Estimated by a model fitted to DFT

compound	space group	case	theory	remark	E(+1/0) - E$_{VBM}$ [eV]
monoclinic HfO2	P21/c	Nb on Hf's site next to interstitial K	surrogate HSE06 hybrid DFT	shallow levels aren't counted	4.18